Q: What does ML-r2SCAN+rVV10 with HSE06 band edges give for the interface between TiN (001) and LaPO4 (010)?
A: The Ec − EF at the interface is 2.21 eV.

Task: estimate the ML-r2SCAN+rVV10 with HSE06 band edges result for the interface between CoAl (110) and SrMoO4 (001).
Answer: Ec − EF at the interface 0.86 eV

Q: What does ML-r2SCAN+rVV10 with HSE06 band edges give for the interface between W (110) and KCl (001)?
A: The Ec − EF at the interface is 2.47 eV.

Task: estimate the ML-r2SCAN+rVV10 with HSE06 band edges result for Ru(0001) on SnO2(100) (rutile structure).
Answer: Ec − EF at the interface 0.06 eV